{"formula": "KErTe2(0001) (R-3m) covered by LiTa3O8(010) (C2/c)", "xc": "ML-r2SCAN+rVV10 with HSE06 band edges", "remark": "4f levels left out", "valence band offset Ev(LiTa3O8) − Ev(KErTe2) [eV]": -4.91}
{"formula": "P21/c Ca3WO6(010) on P4bm Ba2TiSi2O8(110), fit 2", "xc": "ML-r2SCAN+rVV10 with HSE06 band edges", "valence band offset Ev(Ca3WO6) − Ev(Ba2TiSi2O8) [eV]": 0.54}
{"formula": "Ga2O3(0001) (R-3c) covered by Ca4Sb2O(001) (I4/mmm)", "xc": "ML-r2SCAN+rVV10 with HSE06 band edges", "valence band offset Ev(Ca4Sb2O) − Ev(Ga2O3) [eV]": 3.95}
{"formula": "F-43m AlSb(110) on P-3m1 HfS2(0001), fit 2", "xc": "ML-r2SCAN+rVV10 with HSE06 band edges", "valence band offset Ev(AlSb) − Ev(HfS2) [eV]": 1.36}
{"formula": "CaCN2(01-12) (R-3m) covered by Sr3BiN(100) (Pm-3m)", "xc": "ML-r2SCAN+rVV10 with HSE06 band edges", "valence band offset Ev(Sr3BiN) − Ev(CaCN2) [eV]": 2.83}
{"formula": "LaTaO4(001) (P2_1/c) covered by Rb2HgO2(001) (I4/mmm)", "xc": "ML-r2SCAN+rVV10 with HSE06 band edges", "valence band offset Ev(Rb2HgO2) − Ev(LaTaO4) [eV]": 0.82}
{"formula": "BeSe(100) (F-43m) covered by Ca2Sn(001) (Pnma)", "xc": "ML-r2SCAN+rVV10 with HSE06 band edges", "valence band offset Ev(Ca2Sn) − Ev(BeSe) [eV]": 2.28}
{"formula": "MgGeP2(100) (I-42d) covered by SiSe2(010) (Ibam)", "xc": "ML-r2SCAN+rVV10 with HSE06 band edges", "valence band offset Ev(SiSe2) − Ev(MgGeP2) [eV]": -0.96}